Neither calculated nor measured, every value below is a machine-learned model's estimate of what the named method would find. Some random noise has been added.

Using ML-estimated r2SCAN+rVV10, we find that the impurity-modified work of separation for Bi(0001)/Sc-ended ScB2(0001) (aluminium diboride structure) with S impurities at 1.4e15 cm⁻² between film and substrate (remark: this method has passed no lab check, and failed one on pairs that react) is 0.4 J/m².
Modelling Se occupying one Si site immediately neighbouring one In atom in place of a host Si atom in Si (Fd-3m) with ML-estimated HSE06, one finds that the neutral-pair binding energy is about 2.2 eV.
We report the ML-estimated HSE06 pair stabilization energy (energy saved by combining two neutral defects into a neutral complex) for one Cl atom in an interstitial position and a single B interstitial side by side in Si (Fd-3m) as 0.87 eV.
In the ML-estimated r2SCAN description of CuAu(101)/rhombohedral oxyfluoride-type YOF(0001) with 8.1e14 Mn atoms per square centimetre between film and substrate (remark: not checked against measurements), the relaxed separation work is about 0.6 J/m².
Note that the ML-estimated HSE06 neutral binding energy (referenced to the two isolated neutral defects, positive if pairing is favoured) for the Se-on-P substitution adjacent to the Na_i defect in InP (F-43m) is 0.1 eV.
Our ML-estimated HSE06 estimate of the interstitial binding energy (relative to the existing neutral cluster and a distant neutral interstitial, positive if bound) for the Pd_i defect trapped by a vacancy decorated with two Sn on adjacent substitutional sites in silicon is about 2.7 eV.
Checked the ML-estimated HSE06 binding energy (separated minus paired, all defects neutral) for the nearest-neighbour configuration of the H interstitial and one C atom in place of a host O atom in ZnO and got 2.6 eV.
